Estimates for ideal, clean interfaces

Compound, Functional, Remark, Work of separation [J m⁻²]
rhombohedral LaCuO3(11-20)/fluorite-type PtIn2(110), estimated r²SCAN+rVV10, -, 2
Td-WTe2(001)/orthorhombic InI(010), estimated r²SCAN+rVV10, this method failed a lab check: work of separation, 0.3
hcp Os(10-10)/CrB-type TaB(111), estimated r²SCAN+rVV10, -, 5.9
rock-salt NiO(100)/cubic CsH(110), estimated r²SCAN+rVV10, -, 0.5